Crystal	Symmetry	Case	Functional	Remark	Result
A15 W	-	dilute-limit Al incorporation	ML-r²SCAN	-	impurity solution energy relative to its pure element 0.01 eV
Mo	-	dilute-limit Cu incorporation	ML-r²SCAN	-	impurity solution energy relative to its pure element 1.12 eV
Hf2Nb3VTeO6	R-3m	-	ML-r²SCAN	-	plasma energy ħω_p 2.02 eV
La2Pt4ZrGa3	R-3c	-	ML-r²SCAN	-	plasma energy ħω_p 3.00 eV
RbPuSbO6	Imma	-	ML-r²SCAN	-	bulk modulus B 103 GPa
Ba3Sr3Ca2Se8	P212121	-	ML-r2SCAN+rVV10	-	bulk modulus B 42.9 GPa
Cu16Cd7PdGe8S32	P1	-	ML-r2SCANh	-	predicted electronic band gap 1.03 eV
RbPbInCl6	P-31c	-	ML-r2SCAN+rVV10	-	conduction-band effective mass 1.69 m_0
MgGeAsP	I212121	-	ML-r2SCAN+rVV10	-	conduction-band effective mass 0.36 m_0
Pd3SbH	Pm-3m	(111) surface	ML-r²SCAN	-	surface energy γ 0.62 J/m^2
La31Zr	Pm-3m	-	ML-r²SCAN	-	predicted electronic band gap 0.00 eV
amorphous Si40Zr33Al27 oxide	-	-	ML-r²SCAN	a learned potential made the glass	static dielectric constant 9.5